Estimates, from a fitted model

Columns: ML-estimated band-gap energy [eV]; ML-estimated energy of formation [eV per atom]; ML-estimated melting point [K]; ML-estimated bulk modulus [GPa]; ML-estimated thermal conductivity [W/(m K)]
CsPbBr$_{0.58}$Cl$_{2.42}$, 2.84 -1.62 810 18.8 0.381
YCu(PSe3)2, 1.83 -0.69 1100 32.3 2.63
CsScAs2O7, 5.00 -2.24 1500 57 2.21
Li$_{2}$Te$_{3}$PdO$_{11}$, 2.30 -1.32 1100 80 3.77
CoSrO$_{2}$, 2.09 -2.17 1800 97 3.43
Hf$_{0.68}$Hg$_{0.32}$O$_{2}$, 3.43 -2.83 1800 173 3.01
Sr$_{0.75}$Pb$_{0.25}$S, 2.18 -1.91 1900 54 1.66
K2Sb, 0.76 -0.54 970 15.8 0.97
Sn0.4W0.6S2, 1.31 -0.58 1200 44.8 4.96
La$_{3}$SrRbO$_{6}$, 4.92 -3.31 2100 80 1.28
Rb$_{2}$SnBr$_{5.65}$F$_{0.35}$, 2.77 -1.50 770 12.4 0.52
BaY$_{1.75}$La$_{0.25}$NiO$_{5}$, 2.37 -3.08 2200 129 2.36
LaS3Sc (Pnma), 2.21 -2.36 1900 79 1.78
Cs$_{4}$SnPb$_{3}$Cl$_{12}$ (#62), 2.68 -1.65 760 19.8 0.355
K2In3AgS6, 2.28 -0.92 1100 33.1 1.05
AlNa$_{3}$As$_{2}$, 1.36 -0.63 1100 29.3 1.67